Machine-learning estimates, not calculations

ML-HSE06 gives one Mn atom in an interstitial position in the first coordination shell of Te at a site normally held by Si in silicon a binding energy (positive if they attract) (Te_Si(+1) + Mn_i(+1) → Te_Si–Mn_i(+2)) of 0.26 eV.
ML-estimated HSE06 predicts that a vacant hafnium site paired with a nitrogen interstitial in m-HfO2 has a charge-conserving binding energy for v_Hf(-1) + N_i(+2) → v_Hf–N_i(+1) of 4.51 eV.
ML-estimated hybrid DFT (HSE06) predicts that P on B's site next to interstitial vanadium (V, which isn't a vacancy) in BN (space group F-43m) has a binding energy (positive if they attract) (P_B(+2) + vanadium_i(+2) → P_B–vanadium_i(+4)) of -2.24 eV.
ML-predicted HSE06 gives a complex of one Ge atom in place of a host Ga atom and Y at a site normally held by Ga at nearest-neighbour separation in β-Ga2O3 a binding energy of the neutral pair of 0.05 eV.
surrogate HSE06 predicts that one Se atom in place of a host C atom and N on the C sublattice side by side in C (space group Fd-3m) has a reaction energy gain for N_C(0) + Se_C(0) → N_C–Se_C(0) of 2.29 eV.
ML-estimated HSE06 gives W substituting for Ga and one Cd atom in place of a host Ga atom on neighbouring sites in zinc-blende GaSb a binding energy (positive if they attract) (Fermi level at the valence band's top) of 0.25 eV.
ML-predicted HSE06 gives Mg on Ge's site next to interstitial Co in rutile GeO2 a binding energy of the complex formed via Mg_Ge(-2) + Co_i(+2) → Mg_Ge–Co_i(0) of 2.3 eV.
ML-HSE06 gives the C_Al-S_O pair in alpha-Al2O3 a pair binding energy at total charge -2 of 2.04 eV.
ML-estimated HSE06 gives a vacancy of O next to interstitial Be in cubic Sc2O3 a binding energy (positive if they attract) (v_O(0) + Be_i(0) → v_O–Be_i(0)) of 0.89 eV.
surrogate HSE06 gives zirconium at an oxygen site beside phosphorus replacing a zirconium atom in monoclinic ZrO2 a binding energy (attraction positive) for P_Zr(+1) + Zr_O(+4) → P_Zr–Zr_O(+5) of 1.76 eV.
estimated HSE06 gives the Li interstitial and an interstitial C atom on neighbouring sites in 4H-SiC a binding energy of the +2 complex of 0.21 eV.
surrogate HSE06 gives a Cl_P substitution paired with a H_i interstitial in 3C-GaP a neutral binding energy of 1.88 eV.
ML-predicted HSE06 gives a nearest-neighbor pair of a Li atom occupying a Zn site and a Ge atom occupying a Zn site in wurtzite ZnO (space group P63mc) a complex binding energy with E_F at the conduction band's bottom of 0.88 eV.
ML-estimated HSE06 predicts that B substituting for Si paired with substitutional Sr on the Si sublattice in HfSiO4 (space group I41/amd) has an energy released by the reaction B_Si(0) + Sr_Si(+2) → B_Si–Sr_Si(+2) of 1.51 eV.
ML-estimated HSE06 gives the Ti_Ga-Zn_Ga pair in crystalline InGaZnO4, with Ga and Zn ordered in rows a binding energy evaluated at the conduction band's bottom of 0.5 eV.
ML-estimated HSE06 predicts that substitutional Si on the Mo site directly beside Te substituting for S in bulk 2H-MoS2 has a complex binding energy, Si_Mo(-2) + Te_S(0) → Si_Mo–Te_S(-2) of 0.25 eV.